Machine-learning estimates for real and hypothetical materials (not simulated directly)

| Compound | Symmetry | Theory | C<sub>abs</sub>/V of a small sphere in water (400–700 nm) [μm²/μm³] |
|---|---|---|---|
| Sc6PtSe2 | Pc | ML-r2SCAN | 22 |
| hexagonal Ir<sub>4</sub>TiZn | P-6m2, hexagonal | ML-r2SCAN | 8.3 |